Surrogate-model predictions

m-HfO2, Ca on Hf's site next to interstitial Co
functional: ML-predicted HSE06
remark: shallow levels aren't counted
transition level above valence band (-1/-2): 4.54 eV

3C-SiC, B in place of one C atom paired with Ge at a C site
functional: ML-HSE06
reaction energy gain for B_C(0) + Ge_C(+1) → B_C–Ge_C(+1): 1.1 eV

α-Al2O3, Si_O substitution paired with a Cu atom at an interstitial site
functional: estimated HSE06
binding energy (positive if they attract) (Si_O(+2) + Cu_i(+1) → Si_O–Cu_i(+3)): 0.56 eV

silicon, Pt on Si's site next to interstitial N
functional: surrogate HSE06
binding energy (positive if they attract) (between neutral defects): 1.47 eV